Properties predicted by machine learning for real and hypothetical materials (not simulated directly)

When YMg4Cu8 [I4/mmm] is calculated with ML-r2SCAN, the universal anisotropy factor A<sub>U</sub> is 0.7.

We ran ML-r²SCAN+rVV10 on MnSnSe4 [P2/m] and found that its universal anisotropy factor A<sub>U</sub> is 5.

When Ca2Hf3Si4Ir3Pt4 [P-6m2] is calculated with ML-r2SCAN, the universal anisotropy factor A<sub>U</sub> is 0.18.

When Au<sub>4</sub>Cu<sub>4</sub>NbPt<sub>7</sub> [P1, triclinic] is calculated with ML-r2SCAN, the universal anisotropy factor A<sub>U</sub> is 0.8.